Properties predicted by machine learning for known or invented materials.

[ML-r2SCAN] Ti2ZrRu3 [P-3m1]: atomization energy per atom = 6.4 eV per atom
[ML-r²SCAN+rVV10 shifted to the HSE06 gap] K4NaLi3H8Cl32 [P-1]: η_max of an ideal 0.5 μm thick solar cell (direct transitions only) = 0 %